MoCr8 (I4/mmm) | ML-r²SCAN (remark: probably metallic, and in good metals electrons carry most of the heat) | lower limit of lattice thermal conductivity 1.4 W/m·K
Y2AlSn2 (C2/m) | ML-r²SCAN (remark: probably metallic, and in good metals electrons carry most of the heat) | lower limit of lattice thermal conductivity 0.61 W/m·K
MgNb3SnSe4 (Cmcm) | ML-r2SCAN+rVV10 (remark: probably metallic, and in good metals electrons carry most of the heat) | lower limit of lattice thermal conductivity 0.70 W/m·K
Sr2PdGa7 (P-4m2) | ML-r²SCAN (remark: probably metallic, and in good metals electrons carry most of the heat) | lower limit of lattice thermal conductivity 0.60 W/m·K
Ca2MnGaO5 (Fmmm) | ML-r2SCAN+U | lower limit of lattice thermal conductivity 1.5 W/m·K
La28Y7CoPd (I4/mmm) | ML-r²SCAN (remark: probably metallic, and in good metals electrons carry most of the heat) | lower limit of lattice thermal conductivity 0.32 W/m·K
CaRhPt4 (Pmma) | ML-r²SCAN (remark: probably metallic, and in good metals electrons carry most of the heat) | lower limit of lattice thermal conductivity 0.74 W/m·K
CaSnPAs (Cm) | ML-r2SCAN+rVV10 | lower limit of lattice thermal conductivity 0.54 W/m·K
Bi3SnO (P-6m2) | ML-r2SCAN+rVV10 (remark: probably metallic, and in good metals electrons carry most of the heat) | lower limit of lattice thermal conductivity 0.29 W/m·K
La2Ru3IrGe4 (P-4m2) | ML-r²SCAN (remark: probably metallic, and in good metals electrons carry most of the heat) | lower limit of lattice thermal conductivity 0.83 W/m·K
NiAuSn (Pnma) | ML-r²SCAN (remark: probably metallic, and in good metals electrons carry most of the heat) | lower limit of lattice thermal conductivity 0.60 W/m·K
Co2Mg4Ga2C (P4/mmm) | ML-r²SCAN (remark: probably metallic, and in good metals electrons carry most of the heat) | lower limit of lattice thermal conductivity 1.1 W/m·K
Y2CuAl (Amm2) | ML-r²SCAN (remark: probably metallic, and in good metals electrons carry most of the heat) | lower limit of lattice thermal conductivity 0.64 W/m·K
La12Al2Ga4Sn3Ge3 (P-6m2) | ML-r²SCAN (remark: probably metallic, and in good metals electrons carry most of the heat) | lower limit of lattice thermal conductivity 0.49 W/m·K
SrCuMn2 (Cmcm) | ML-r²SCAN (remark: probably metallic, and in good metals electrons carry most of the heat) | lower limit of lattice thermal conductivity 0.59 W/m·K
La3Ni4Zn13 (Pm-3n) | ML-r²SCAN (remark: probably metallic, and in good metals electrons carry most of the heat) | lower limit of lattice thermal conductivity 0.77 W/m·K
Sc5Ti3 (Pmn21) | ML-r²SCAN (remark: probably metallic, and in good metals electrons carry most of the heat) | lower limit of lattice thermal conductivity 0.9 W/m·K
Hf2ZrAlBi (Cmcm) | ML-r²SCAN (remark: probably metallic, and in good metals electrons carry most of the heat) | lower limit of lattice thermal conductivity 0.62 W/m·K
NiPtSe4 (P2/m) | ML-r2SCAN+rVV10 (remark: probably metallic, and in good metals electrons carry most of the heat) | lower limit of lattice thermal conductivity 0.54 W/m·K
TeO3 (Pm-3m) | ML-r²SCAN | lower limit of lattice thermal conductivity 1.8 W/m·K
CaEu2NiO5 (Immm) | ML-r2SCAN+U | lower limit of lattice thermal conductivity 1.2 W/m·K
C12H19N3O5 (C2) | ML-r2SCAN+rVV10 | lower limit of lattice thermal conductivity 1.2 W/m·K
Ta2N3 (P63/mmc) | ML-r²SCAN (remark: probably metallic, and in good metals electrons carry most of the heat) | lower limit of lattice thermal conductivity 1.4 W/m·K
YAu2Ir3 (P4/mmm) | ML-r²SCAN (remark: probably metallic, and in good metals electrons carry most of the heat) | lower limit of lattice thermal conductivity 0.67 W/m·K